Estimates from a network trained on simulations for possibly hypothetical materials.

formula  method  remark  result
a-Al₀.₄₅Si₀.₃₃Y₀.₂₂O₁.₆₆₅  ML-HSE06 hybrid DFT  a learned potential made the glass  estimated gap with tail states 5.59 eV
a-SiAlYOxNy (Si:Al:Y = 46:32:22, O:N = 80:20)  ML-HSE06 hybrid DFT  a learned potential made the glass  estimated gap with tail states 4.63 eV
a-Si₀.₅₈Ta₀.₄₂O₂.₂₁  ML-r2SCAN meta-GGA  a learned potential made the glass  estimated gap with tail states 4.05 eV
a-Al₀.₄₃La₀.₂₈Si₀.₁₅Ti₀.₁₄O₁.₆₄₅  ML-HSE06 hybrid DFT  a learned potential made the glass  estimated gap with tail states 4.89 eV
amorphous Si65Ta23Al12 oxide  ML-HSE06 hybrid DFT  a learned potential made the glass  estimated gap with tail states 5.03 eV
a-Ge₇Sb₁₃Se₂₃Te₅₇  ML-r²SCAN+D3  a learned potential made the glass  estimated electronic gap not counting tail states 1.01 eV
a-Bi₄₄Te₅₆  ML-r²SCAN+D3  a learned potential made the glass  estimated electronic gap not counting tail states 1.16 eV
a-Ge₂₃S₁₃Sb₉Si₇Te₄₈  ML-r²SCAN+D3  a learned potential made the glass  estimated electronic gap not counting tail states 1.17 eV